Machine-learning estimates, not calculations

According to surrogate r²SCAN+rVV10, Ce(111) on MoSi2(101) (molybdenum disilicide structure) (remark: this method has passed no lab check, and failed one on pairs that react) has a work of separation W_sep of 3.28 J/m2.